| compound | space group | case | theory | remark | result |
|---|---|---|---|---|---|
| Li2Mo3Se4 | No. 1 | at T = 300 K | ML-r2SCAN meta-GGA | - | median free path ℓ of the phonons that carry heat 41 nm |
| Ru2CoIn | No. 123 | - | ML-r2SCAN meta-GGA | - | width of the hyperbolic region 0.000 eV |
| K3NaFeWO8 | No. 156 | - | ML-r2SCAN+U | - | μ_0M_s 0.007 T |
| Ac2ScInO6 | No. 14 | at T = 300 K | ML-r2SCAN meta-GGA | - | median τ of heat-carrying phonons 18.9 ps |
| Ag2ZnRuO4 | No. 10 | - | ML-r2SCAN meta-GGA | - | estimated min. direct gap (incl. SOC) 0.45 eV |
| TaIn2Ti5 | No. 139 | - | ML-r2SCAN meta-GGA | - | stiffness matrix element C33 159 GPa |
| LiMg2GaS4 | No. 31 | - | ML-r2SCAN, of the electrons alone, at long wavelengths | - | real part of the refractive index 2.01 |
| RbLi2Br2Cl | No. 11 | - | ML-r2SCAN+rVV10 shifted to the HSE06 gap | - | real refractive index (589 nm) 1.68 |
| Si6Ge | No. 166 | (10-14) surface plane | ML-r2SCAN meta-GGA | - | average surface stress (f_xx + f_yy)/2 (positive in tension) 0.27 N/m |
| Ti42B40P18 glass | - | - | ML-r2SCAN meta-GGA | a learned potential made the glass | CN_avg 10.1 |
| TbIrSn3 | No. 107 | - | ML-r2SCAN meta-GGA | - | stiffness matrix element C33 138 GPa |
| CoInAlTe4 | No. 82 | - | ML-r2SCAN+rVV10 shifted to the HSE06 gap | - | α_dir(589 nm) 1.9 per μm |